Estimates for ideal, clean interfaces

| formula | method | remark | work of separation W_sep [J m-2] |
|---|---|---|---|
| Pm-3m TlBr(110)/P-3m1 CaMg2Bi2(0001) interface | ML-r²SCAN+rVV10 | - | 0.59 |
| Pnma LaRhO3(110)/R-3c InF3(01-12) interface | ML-r²SCAN+rVV10 | - | 1.3 |
| Immm V3B4(001) on Fm-3m SrF2(111) | ML-r²SCAN+rVV10 | this method failed a lab check: work of separation | 0.8 |
| Pm-3m NdCd(111)/I4/mmm In(110) interface | ML-r²SCAN+rVV10 | - | 1.92 |
| Ir(001) on Nb2O5(100) | ML-r²SCAN+rVV10 | this method failed a lab check: a work of adhesion's change between two substrates | 1.54 |
| P42/nmc HfO2(001)/R-3m RbDyO2(0001) interface | ML-r²SCAN+rVV10 | - | 0.27 |
| R-3m PdCoO2(01-12)/Cmcm LaRh(010) interface | ML-r²SCAN+rVV10 | - | 2.33 |
| Fm-3m Al(100)/I4/mcm Pt3Ge(101) interface | ML-r²SCAN+rVV10 | - | 3.68 |
| Fm-3m ZrO2(110)/Fm-3m KI(110) interface | ML-r²SCAN+rVV10 | - | 0.46 |
| Pm-3m ScRh3(111)/P6/mmm LaGa2(0001) interface | ML-r²SCAN+rVV10 | - | 3.52 |
| I41/amd Mo2N(001)/P42/mnm CoGa3(001) interface | ML-r²SCAN+rVV10 | - | 3.52 |
| P4/mbm Ta3B2(100)/Pm-3m Ni3Ge(110) interface | ML-r²SCAN+rVV10 | - | 5.91 |
| Fm-3m ThSe(100)/I4/mmm SnF4(001) interface | ML-r²SCAN+rVV10 | this method failed a lab check: work of separation | 4.45 |
| Pm-3m MgPd(110)/I4/mmm Ca4P2O(001) interface | ML-r²SCAN+rVV10 | this method failed a lab check: work of separation | 1.31 |
| Pm-3m HfRu(111)/Fm-3m Pt(111) interface | ML-r²SCAN+rVV10 | - | 4.64 |
| Fm-3m TaC(100) on I4/mmm Ba2ZrO4(001) | ML-r²SCAN+rVV10 | this method failed a lab check: work of separation | 0.85 |